These calculated values have been blurred a little, so none is exact.

Approximate HSE06 with spin–orbit coupling predicts the electron barrier from the first layer into the second for the interface of In0.125Ga0.875As0.8125Sb0.1875 with Al0.1875Ga0.8125As0.6875Sb0.3125 (substrate: InP(001)) to be 0.1 eV.
What does approximate HSE06 give for the binding energy (positive if they attract) (between neutral defects) of the H_i-Li_Al complex in wurtzite AlN? 5.33 eV.
Q: What is the approximate r2SCAN lowest energy found relative to the nearest pair (charge 0, 4.83 Å apart) for the F_O-Al_Sn complex in tetragonal rutile SnO2? A: about 0.52 eV.
This section concerns the Vac_O-Vac_O complex in cubic MgO (Fm-3m), whose binding energy (positive if they attract) (v_O(+1) + v_O(+2) → v_O–v_O(+3)) in approximate PBE0 is -0.36 eV.
With the approximate HSE06 functional, the binding energy (positive if they attract) (between neutral defects) for C on O's site next to Mg on Hf's site in monoclinic HfO2 (P21/c) works out to 5.25 eV.
Here the shift of the electron barrier for S for Ge in plane 3 (site 3, with 3 Ge and 1 Si as neighbours) at a contact of amorphous Ti0.62(Si,Ge)0.38 on Si0.5Ge0.5, sample 4 is given by approximate r²SCAN (Ansatz, on VASP's structure) as -0.4 eV.
Estimated hole barrier from the first layer into the second for the interface of InP with InAs0.6875P0.3125 (substrate: InP(001)) (approximate HSE06 with spin–orbit coupling): about -0.30 eV.
For reference, the approximate HSE06 with spin–orbit coupling electron barrier from the first layer into the second for In0.125Al0.875P/GaAs on GaAs(001) is about 0.22 eV.
[approximate HSE06] The migration barrier (in all three dimensions) for migration of the Sn interstitial in rock-salt MgO (charge state +2) is about 2.1 eV.
If approximate r²SCAN (Ansatz, unrelaxed) is used for substitutional P on Si site 1 (1 Ge and 3 Si neighbors) in layer 4 of the a-Ti0.50(Si,Ge)0.50/Si0.5Ge0.5 interface (sample 4), the resulting shift of the electron barrier is -0.42 eV.
Approximate r2SCAN predicts the activation energy of diffusion for the Ag–vacancy pair moving on the Co sublattice in hcp Co to be 2.18 eV.
For the Mo0.25W0.75Te2/WTeS vdW heterojunction (remark: this method failed a lab check: barrier for holes), the hole barrier from the lower sheet into the upper at the approximate r²SCAN+rVV10 with HSE06 band edges level of theory is -1.54 eV.
Evaluating the segregation energy (from the interior of In0.5Al0.5As) for B in place of Al or In at the interface of In0.5Al0.5As on InP(001) (1.43×10¹⁴ per cm²) with approximate r2SCAN gives -0.28 eV.
The value we adopt for the approximate r2SCAN segregation energy (from the interior of Si) of P in place of Ge or Si at the interface of Si0.5Ge0.5 on Si(001) (0.84×10¹⁴ per cm²) (remark: the alloy is an ordered stand-in) is about -0.04 eV.
Approximate dielectric-dependent hybrid with spin–orbit coupling predicts the hole barrier from the first layer into the second for LaInO3/BaZrO3 on BaZrO3(001) to be about 0.23 eV.
The approximate r²SCAN+rVV10 number for the work of separation of a cubic CoSi2(110)/rutile RuO2(110) junction is about 3.1 J/m².
Turning to the MoSTe/PdSe2 vdW heterojunction (remark: this method failed a lab check: barrier for holes), the approximate r²SCAN+rVV10 with HSE06 band edges hole barrier from the lower sheet into the upper amounts to about -0.82 eV.
Evaluating the binding energy (positive if they attract) (between neutral defects) for the H_i-Ge_Si complex in 4H-SiC with approximate HSE06 gives about -0.44 eV.
